Estimated by a model fitted to DFT

| formula | space group | system | functional | result |
|---|---|---|---|---|
| alpha-quartz silicon dioxide | P3<sub>2</sub>21 | F in an interstitial position next to an O antisite on the Si site (F<sub>i</sub>–O<sub>Si</sub>) | ML-HSE | complex binding energy for O<sub>Si</sub> (q = 0) + F<sub>i</sub> (q = -1) ⇌ (O<sub>Si</sub>–F<sub>i</sub>) (q = -1) (> 0 is attractive) 1.73 eV |
| monoclinic gallium(III) oxide | - | N in an interstitial position next to K in an interstitial position (N<sub>i</sub>–K<sub>i</sub>) | estimated HSE | complex binding energy for Fermi level in the middle of the gap (> 0 is attractive) 0.01 eV |
| 4H-silicon carbide | - | O replacing Si next to Cl replacing C (OSi–ClC) | surrogate HSE | complex binding energy for Cl<sub>C</sub> (q = +3) + O<sub>Si</sub> (q = 0) ⇌ (Cl<sub>C</sub>–O<sub>Si</sub>) (q = +3) (> 0 is attractive) 2.7 eV |
| baddeleyite-type hafnia | - | Si replacing O next to La replacing Hf (SiO–LaHf) | estimated HSE | complex binding energy for La<sub>Hf</sub> (q = -1) + Si<sub>O</sub> (q = +6) ⇌ (La<sub>Hf</sub>–Si<sub>O</sub>) (q = +5) (> 0 is attractive) 1.97 eV |
| wurtzite gallium(III) nitride | P6<sub>3</sub>mc | Y replacing Ga next to Be replacing Ga (YGa–BeGa) | ML-predicted HSE | complex binding energy for Fermi level at the valence band maximum (> 0 is attractive) 0.36 eV |
| diamond-cubic Ge | Fd-3m | Pd on Ge's site next to interstitial H | estimated HSE | complex binding energy for Pd<sub>Ge</sub> (q = 0) + H<sub>i</sub> (q = -1) ⇌ (Pd<sub>Ge</sub>–H<sub>i</sub>) (q = -1) (> 0 is attractive) 1.44 eV |
| wurtzite AlN | P63mc | La on Al's site next to a vacancy of N | ML-HSE | complex binding energy for La<sub>Al</sub> (q = 0) + V<sub>N</sub> (q = -1) ⇌ (La<sub>Al</sub>–V<sub>N</sub>) (q = -1) (> 0 is attractive) 2.11 eV |
| monoclinic zirconium dioxide | P2<sub>1</sub>/c | Lu replacing Zr next to La replacing Zr (LuZr–LaZr) | ML-predicted HSE | complex binding energy for La<sub>Zr</sub> (q = +1) + Lu<sub>Zr</sub> (q = +1) ⇌ (La<sub>Zr</sub>–Lu<sub>Zr</sub>) (q = +2) (> 0 is attractive) 1.1 eV |
| zinc-blende gallium(III) arsenide | - | N replacing As next to Ag replacing Ga (NAs–AgGa) | estimated HSE | complex binding energy for Fermi level at the conduction band minimum (> 0 is attractive) 0.52 eV |